orthorhombic C5H3Cl2P [Pnma]; ML-r2SCAN+rVV10; electron effective mass m*: 3.4 mₑ
monoclinic Li3MgCaPN4 [P21]; ML-DFT-HSE06; predicted band gap: 4.20 eV
trigonal Sr3MoAl2O9 [P-3m1]; ML-DFT-HSE06; predicted band gap: 2.85 eV
In0.0625Al0.9375As0.5625P0.4375/GaAs0.5P0.5 interface, (001) orientation, at the in-plane lattice constant of GaP; ML-HSE06 with spin–orbit coupling (remark: this method failed a lab check); conduction-band offset (second layer minus the first layer): 0.54 eV
cubic Hg3Ga [Pm-3m], (111) surface plane; ML-DFT-r2SCAN; surface energy σ: 0.23 J/m^2
cubic DyMg3 [Fm-3m]; ML-DFT-r2SCAN; electron-phonon resistivity at 300 K: 12.7 μΩ·cm
a-HfSiO4–ZnSi interface; ML-DFT-r2SCAN (remark: a learned potential made the glass; this method failed a lab check); eWF: 4.14 eV
amorphous La0.56Si0.23Al0.21O1.615; an ML model of a learned potential; volumetric mass density: 4.92 g/cm³
amorphous Hf11Se75Te14; ML-r2SCAN+rVV10 (remark: a learned potential made the glass); energy of formation: -0.24 eV/atom
amorphous As13Sb52Se35; ML-r2SCAN+rVV10 (remark: a learned potential made the glass); volumetric mass density: 5.58 g/cm³
amorphous Ga18Ge2Se80; ML-r2SCAN with HSE06's shift (remark: a learned potential made the glass; this method failed a lab check); predicted Tauc gap energy E_T: 1.32 eV
monoclinic YAl2N3 [Cc], antisite N on the Y sublattice; ML-r2SCAN with HSE06 band edges (remark: further charges may be stable); (0/+1) defect level above the top of the valence band: 1.44 eV
two-layer NbSeS; ML-r2SCAN+rVV10 (remark: this method failed a lab check); ideal work of separation: 0.370 J/m^2
orthorhombic LaYIr2Al [Imm2]; ML-DFT-r2SCAN; predicted band gap: 0.00 eV
monoclinic Ba2TiS4 [P21/m], Y substituting for Ti, under the most favorable growth conditions for the defect; ML-r2SCAN+rVV10 with HSE06 band edges (remark: further charges may be stable); formation energy with the Fermi level at midgap: 1.24 eV
rhombohedral V2GaAg3 [R-3]; ML-DFT-r2SCAN; incompressibility: 105 GPa
tetragonal Ga2FePtSb2 [I-42d]; ML-DFT-r2SCAN; incompressibility: 98 GPa
Si0.03125Ge0.96875/zinc selenide interface, (001) orientation, at the in-plane lattice constant of GaAs; ML-HSE06 with spin–orbit coupling (remark: this method failed a lab check); conduction-band offset (second layer minus the first layer): 0.06 eV
monoclinic NaAlP2O7 [P21/c], interstitial P; ML-DFT-HSE06 (remark: further charges may be stable); (0/+1) defect level above the top of the valence band: 4.49 eV
hexagonal ScZn2 [P63/m], (12-31) surface plane; ML-DFT-r2SCAN; surface energy σ: 1.44 J/m^2
trigonal CaO [P3221], (10-10) surface plane, from the bulk band edges; ML-DFT-HSE06; ionization potential: 5.10 eV
Ni3Sn4/cadmium sulfide (10-10) interface; ML-DFT-r2SCAN; interface energy E_int: 0.81 J/m^2
W with Nb in solid solution (800 K); ML-DFT-r2SCAN; ΔG_seg at grain boundaries: -0.30 eV
cubic Ca3NF3 [Pm-3m], F–N antisite pair, charge: 0; ML-DFT-r2SCAN; energy required to interchange two atoms on nearby lattice sites: 2.58 eV